Machine-learning estimates, not calculations

| Formula | Theory | Remark | Ideal work of separation [J/m²] |
|---|---|---|---|
| film of cubic Au(110) on cubic Bi2Ir2O7(110) | surrogate r2SCAN+rVV10 | - | 1.58 |
| P6/mmm ScB2(10-11) on R-3m Bi2Te2Se(0001) | surrogate r2SCAN+rVV10 | this method failed a lab check: work of separation | 0.86 |
| film of cubic TbAs(100) on tetragonal TiAl3(001) | surrogate r2SCAN+rVV10 | - | 1.88 |
| Cmcm Pd3Te2(010) on Pm-3m PrHg(110) | surrogate r2SCAN+rVV10 | - | 2.23 |
| film of hexagonal MoSe2(0001) on cubic K2PtCl6(111) | surrogate r2SCAN+rVV10 | - | 0.26 |
| Pm-3m HoMg(100) on Fm-3m NaCl(110) | surrogate r2SCAN+rVV10 | this method failed a lab check: work of separation | 0.71 |
| film of tetragonal TiAl3(001) on orthorhombic BaPd(010) | surrogate r2SCAN+rVV10 | - | 1.34 |
| film of cubic Nb3Ge(100) on SiO2(001) (P41212) | surrogate r2SCAN+rVV10 | this method failed a lab check: work of separation | 3.47 |
| film of cubic V3Ge(110) on rhombohedral Bi(01-12) | surrogate r2SCAN+rVV10 | - | 2.74 |
| P6/mmm SrPd5(0001) on Cmce KO(111) | surrogate r2SCAN+rVV10 | this method failed a lab check: work of separation | 0.65 |
| P63/mmc NiAs(10-10) on C2/m CuAl(11-2) | surrogate r2SCAN+rVV10 | - | 2 |
| Fe(110)/pseudobrookite-structured Ta3N5(011) | surrogate r2SCAN+rVV10 | this method failed its lab check | 2.45 |
| Hf(0001)/ZrO2(−111) (baddeleyite type) | surrogate r2SCAN+rVV10 | this method failed a lab check: a work of adhesion's change between two substrates | 2.43 |
| film of orthorhombic LaRh(010) on orthorhombic Au2O3(110) | surrogate r2SCAN+rVV10 | this method failed a lab check: work of separation | 5.61 |
| film of orthorhombic Sr3Sn2O7(100) on monoclinic Bi2In4S9(001) | surrogate r2SCAN+rVV10 | - | 0.66 |
| film of cubic Pd3Sn(111) on cubic Mo3Si(110) | surrogate r2SCAN+rVV10 | - | 3.68 |
| Pt(111)/SiO2(111) (α-cristobalite type) | surrogate r2SCAN+rVV10 | this method failed a lab check: a work of adhesion's change between two substrates | 0.67 |
| Pa-3 CuS2(100) on Pm-3m ZrRh3(110) | surrogate r2SCAN+rVV10 | - | 3.14 |
| P-3m1 Zr5Te6(10-10) on R-3m RbTmS2(0001) | surrogate r2SCAN+rVV10 | this method failed a lab check: work of separation | 0.34 |
| film of tetragonal Mo2B(211) on rhombohedral Cs2O(0001) | surrogate r2SCAN+rVV10 | this method failed a lab check: work of separation | 0.63 |
| Cd(0001)/In2O3(0001) (corundum type) | surrogate r2SCAN+rVV10 | this method failed a lab check: a work of adhesion's change between two substrates | 1.14 |
| CuZn(110)/HfO2(−111) (baddeleyite type) | surrogate r2SCAN+rVV10 | this method failed a lab check: a work of adhesion's change between two substrates | 0.94 |
| film of W(100) (Im-3m) on tetragonal BPO4(100) | surrogate r2SCAN+rVV10 | this method failed a lab check: work of separation | 1.02 |
| Ibam Ti6Ge5(010) on Pm-3m Ba3SnO(100) | surrogate r2SCAN+rVV10 | - | 1.67 |
| P63/mmc Zn(0001) on F-43m ScPdSb(100) | surrogate r2SCAN+rVV10 | this method failed a lab check: work of separation | 1.47 |
| film of tetragonal HfO2(100) on orthorhombic ZrO2(100) | surrogate r2SCAN+rVV10 | - | 1.88 |
| film of cubic TmTl(111) on orthorhombic CuTe(001) | surrogate r2SCAN+rVV10 | - | 1.54 |
| P63/mmc Tl(0001) on Fd-3m ScNi2(111) | surrogate r2SCAN+rVV10 | - | 2.18 |
| P3121 AlAsO4(0001) on Fm-3m CaF2(111) | surrogate r2SCAN+rVV10 | - | 1.18 |
| Pnma HfSi(001) on R-3c Al2O3(01-12) | surrogate r2SCAN+rVV10 | this method failed a lab check: work of separation | 1.02 |
| film of cubic ScSb(100) on tetragonal FePd(101) | surrogate r2SCAN+rVV10 | - | 2.16 |
| P-3m1 Zr5Te6(11-20) on P21/m Nb2Se3(10-1) | surrogate r2SCAN+rVV10 | - | 0.94 |